Al9Ga9Ru4 [No. 85], (Al_Ru + Ru_Al) defect complex, charge: 0
functional: ML-r2SCAN meta-GGA
E_f (close antisite pair): 1.95 eV

(010) Ga3Hf surface [No. 65]
functional: ML-r2SCAN meta-GGA
work function: 4.33 eV

AgAlSeS [No. 24]
functional: ML-r²SCANh
high-frequency dielectric constant: 5.39

PdS [P42/m], interstitial H
functional: ML-r²SCAN with HSE06 band edges
remark: further charges may be stable
E(1+/0) - E_VBM: 0.85 eV

KTlS [No. 62]
functional: ML-r²SCAN+rVV10
E_form: -0.87 eV atom⁻¹

C11H7O3Re [No. 2]
functional: ML-r²SCAN+rVV10
effective mass (holes): 16.5 m_e

Mo [Im-3m], dilute Ga solute
functional: ML-r2SCAN meta-GGA
heat of solution with respect to the pure elemental solute: -0.22 eV

Cmcm ZrGe2(010) on Fm-3m Co(111)
functional: ML-r²SCAN+rVV10
remark: this method failed a lab check
work per unit area to separate the interface into two free surfaces: 3.63 J m-2

Cu(P) alloy at 700 K
functional: ML-r2SCAN meta-GGA
free energy of grain boundary segregation: -0.85 eV

a-Lu0.7Al0.3O2.2–4H-SiC interface
functional: ML-r²SCAN with hybrid band edges
remark: a learned potential made the glass; this method failed a lab check
conduction-edge offset (Lu0.7Al0.3O2.2 relative to 4H-SiC): 0.78 eV

(010) V4P3 surface [No. 63]
functional: ML-r2SCAN meta-GGA
surface energy: 1.81 J m-2

Gd2Ni3Si [P63/mmc], (21-32) surface
functional: ML-r2SCAN meta-GGA
surface energy: 1.50 J m-2